The following values are all machine-learning estimates of the named functional's results, rather than calculations or measurements. Some random noise has been added.

In ML-r2SCAN, the segregation energy (energy change on moving the dopant from inside the semiconductor to its most stable interface site) associated with the P-on-Si substitution at the interface of SiGe(110) with an overlayer of Ni (remark: an idealized interface) is about -1.38 eV.
Using ML-r2SCAN, we find that the film-substrate work of separation (including relaxation, with the impurity remaining on the surface where it is more stable) for the Au(001)/NaCl(110) (rock salt structure) interface after the addition of H at an areal density of 9.1 nm^-2 (remark: not checked against measurements) is 0.1 J/m².
For a system consisting of YGe (CrB type) on Si(111) with the B interstitial at the interface (remark: an idealized interface), the ML-r2SCAN segregation energy (negative when the best interface site is more stable than a site inside the semiconductor) is -3.4 eV.
If you need the binding energy (energy released when two neutral defects form a neutral pair) for an extra Ni atom between lattice sites and the C_Zn substitutional defect on neighbouring sites in zinc-blende ZnTe, ML-HSE06 gives 2.2 eV.
What does ML-r2SCAN+rVV10 give for the interfacial work of separation (both surfaces relaxed, impurity retained by the one that binds it more strongly) of Pt(001) on rutile-type TiO2(100) with F at 2/3 monolayer coverage where the two meet (remark: this method failed a lab check: a work of adhesion's change between two substrates)? about 1.52 J/m2.
Within the ML-HSE06 approximation, the pair binding energy for interstitial Cu in the first coordination shell of an interstitial Sc atom in Ga2O3 (C2/m) (remark: all defects neutral) takes the value -0.7 eV.
In this work, the segregation energy (negative when the best interface site is more stable than a site inside the semiconductor) for the Yb3Ge5/Si(111) heterointerface hosting In on the Si sublattice (remark: an idealized interface) at the ML-r2SCAN level is -1.1 eV.
With the ML-r2SCAN functional, the segregation energy (dopant energy at the best interface site minus that inside the semiconductor) for substitutional Se at the interface of Si(110) with an overlayer of Er (remark: an idealized interface) works out to about -2.22 eV.
Checked the ML-HSE06 neutral binding energy (referenced to the two isolated neutral defects, positive if pairing is favoured) for the Cl_i defect adjacent to the Ca_Ge substitutional defect in germanium and got 2.2 eV.
The ML-HSE06 prediction for the defect-defect binding energy of P occupying one Ge site paired with N substituting for Ge at nearest-neighbour distance in SiGe (F-43m) (remark: all defects neutral) is 0.8 eV.
Going by ML-r2SCAN, the interface segregation energy (referenced to the dopant inside the semiconductor, negative if the best interface site attracts it) for S substituting for Si at the boundary between Si(001) and a film of Ca5Ge3 (remark: an idealized interface) should be -3.62 eV.
For the first-neighbour pair formed by the F-on-O substitution and an interstitial Cr atom in HfO2 (P21/c), we find the ML-HSE06 association energy (energy released on pairing, with all species neutral) to be -0.08 eV.
The entry for a pair of adjacent defects in polar orthorhombic HfO2 comprising Fe at a site normally held by Hf and the Cu_i defect records the ML-HSE06 neutral complex binding energy as 5.80 eV.
